Neural-network predictions for real and hypothetical materials:

According to ML-r2SCAN+rVV10 with HSE06 band edges, the PtTe/1L-BiOI junction (remark: this method failed a lab check) has an n-type Schottky barrier of -0.03 eV.